Estimates for ideal, clean interfaces

With estimated r²SCAN+rVV10, we obtain for P-3m1 SnSe2(0001) on I41/a CaMoO4(101) a work of separation of 0.32 J/m².